ML estimates for possibly hypothetical materials

- Nb₃Te(110) (Pm-3n) on an AgYTe₂(100) (P-42₁m) substrate, fit 2: ML-r2SCAN+rVV10 (remark: this method failed a lab check) work of separation 2.3 J/m²
- RbBr(110) (Fm-3m) on an As₂Se₃(010) (P2₁/c) substrate, fit 2: ML-r2SCAN+rVV10 (remark: this method failed a lab check) work of separation 0.2 J/m²
- SrZn₂P₂(0001) (P-3m1) on a Cs₂SnCl₆(110) (Fm-3m) substrate: ML-r2SCAN+rVV10 (remark: this method failed a lab check) work of separation 0.3 J/m²
- Cu₂GeTe₃(010) (Imm2) on a HfSi₂(010) (Cmcm) substrate: ML-r2SCAN+rVV10 (remark: this method failed a lab check) work of separation 1.8 J/m²
- BaHI(001) (P4/nmm) on a ScAlO₃(100) (Pnma) substrate: ML-r2SCAN+rVV10 (remark: this method failed a lab check) work of separation 0.4 J/m²
- Fd-3m MgCu2(111) on P42/mnm TiO2(110): ML-r2SCAN+rVV10 (remark: this method failed a lab check) work of separation 1.8 J/m²
- BeTe(110) (F-43m) on a LaAlO₃(110) (Pm-3m) substrate: ML-r2SCAN+rVV10 (remark: this method failed a lab check) work of separation 1.4 J/m²
- Sc₂O₃(110) (Ia-3) on an Al₄CO₄(010) (Cmc2₁) substrate, fit 2: ML-r2SCAN+rVV10 (remark: this method failed a lab check) work of separation 1.4 J/m²
- I41/a CaWO4(101) on Pmc21 ScAlN2(110) [wurtzite (10-10)]: ML-r2SCAN+rVV10 (remark: this method failed a lab check) work of separation 1.4 J/m²
- Fm-3m LiF(100) on I4/mcm BaTe2(112): ML-r2SCAN+rVV10 (remark: this method failed a lab check) work of separation 0.3 J/m²
- ZrSiS(001) (P4/nmm) on a Co₂MnSi(110) (Fm-3m) substrate: ML-r2SCAN+rVV10 (remark: this method failed a lab check) work of separation 1.5 J/m²
- P63/mmc InGaO3(0001) on P42/mbc SeO2(100): ML-r2SCAN+rVV10 (remark: this method failed a lab check) work of separation 0.5 J/m²
- NdZn(110) (Pm-3m) on a CuAlSe₂(101) (I-42d) substrate: ML-r2SCAN+rVV10 (remark: this method failed a lab check) work of separation 1.6 J/m²
- Fm-3m Pt(100) on I4/mmm Ba2PtO4(112): ML-r2SCAN+rVV10 (remark: this method failed a lab check) work of separation 2.1 J/m²
- TiO₂(110) (P4₂/mnm) on a ScB₁₂(111) (Fm-3m) substrate, fit 2: ML-r2SCAN+rVV10 (remark: this method failed a lab check) work of separation 1.9 J/m²
- SiO₂(100) (P4₁2₁2) on a Bi₂GeO₅(110) (Cmc2₁) substrate: ML-r2SCAN+rVV10 (remark: this method failed a lab check) work of separation 2.5 J/m²
- MgO₂H₂(0001) (P-3m1) on a Bi₄O₇(010) (P-1) substrate: ML-r2SCAN+rVV10 (remark: this method failed a lab check) work of separation 0.5 J/m²
- CoGe₂(110) (Cmce) on a Zr₃GeO₈(001) (I-42m) substrate: ML-r2SCAN+rVV10 (remark: this method failed a lab check) work of separation 1.1 J/m²
- Fd-3m Mg2GeO4(110) on P-3m1 MgCl2(0001): ML-r2SCAN+rVV10 (remark: this method failed a lab check) work of separation 0.2 J/m²
- P-4m2 AlGaAs2(100) [zincblende (110)] on I4/mcm Ta2Ni(211): ML-r2SCAN+rVV10 (remark: this method failed a lab check) work of separation 2.9 J/m²
- NiAl(110) (Pm-3m) on an AgCl(110) (Fm-3m) substrate: ML-r2SCAN+rVV10 (remark: this method failed a lab check) work of separation 1.3 J/m²
- PtCoO₂(01-12) (R-3m) on a SiO₂(101) (I-42d) substrate: ML-r2SCAN+rVV10 (remark: this method failed a lab check) work of separation 2.0 J/m²
- RuP₂(101) (Pnnm) on a Zr₅Te₆(10-11) (P-3m1) substrate: ML-r2SCAN+rVV10 (remark: this method failed a lab check) work of separation 1.7 J/m²
- NbGa₃(101) (I4/mmm) on a Dy(0001) (P6₃/mmc) substrate: ML-r2SCAN+rVV10 (remark: this method failed a lab check) work of separation 3.3 J/m²